Estimated by a model fitted to DFT

Formula, Symmetry, System, Functional, Remark, Result
silicon carbide, No. 216, "titanium diffusing interstitially, 3C, +1 charge state", surrogate r²SCAN, -, migration barrier 2.35 eV
YAG, No. 230, "vacancy-mediated carbon diffusion on the oxygen sublattice, garnet, neutral", ML-predicted HSE, -, migration barrier 1.84 eV
zinc-blende SiGe, -, "defect pair of substitutional platinum on the germanium site and a germanium vacancy (Pt_Ge–V_Ge), ordered alloy structure", surrogate HSE, -, complex binding energy for Pt_Ge′ + V_Ge′ ⇌ (Pt_Ge-V_Ge)′′ (positive if bound) 1.18 eV
zinc oxide, -, defect pair of substitutional niobium on the zinc site and substitutional sulfur on the oxygen site (Nb_Zn–S_O), ML-estimated HSE, shallow levels aren't counted, E(+3/+2) - E_VBM 1.46 eV